Approximate values: calculated results with some random noise added.

Approximate PBE0 transition level ε(+5/+1) measured from the VBM for the C-Li pair (C_O–Li_i) in baddeleyite-type hafnium oxide (remark: C_O–Li_i(+5) may not be converged): about 2.48 eV.
For the transition level ε(0/-2) measured from the VBM for the Y-Li pair (Y_Hf–Li_i) in monoclinic hafnium oxide (P21/c, #14) (remark: some electrons of Y_Hf–Li_i(-2) may be the host's own), the approximate DFT-r2SCAN value is 4.89 eV.
We report the approximate PBE0 transition level ε(+3/+2) measured from the VBM for the Cl-vacancy pair (Cl_O–V_O) in monoclinic zirconia as about 3.80 eV.
Approximate DFT-r2SCAN puts the transition level ε(+2/+1) measured from the VBM for the As-Mn pair (As_N–Mn_Ga) in gallium nitride at about 0.64 eV.
Approximate DFT-r2SCAN puts the transition level ε(+1/-1) measured from the VBM for the vacancy-H pair (V_O–H_i) in magnesium oxide (remark: the atom fills the vacancy; at or just beyond a band edge in HSE06) at about 6.1 eV.
If you need the transition level ε(0/-1) measured from the VBM for the N-F pair (N_O–F_i) in bixbyite indium oxide (remark: N_O–F_i(0) can rearrange into a lower defect; the host may rearrange around N_O–F_i(0); N_O–F_i can rearrange into a lower defect), approximate PBE0 gives about 2.20 eV.
Applied to the C-O pair (C_i–O_i) in silicon, approximate DFT-HSE06 gives the transition level ε(+1/0) measured from the VBM as about -0.20 eV.
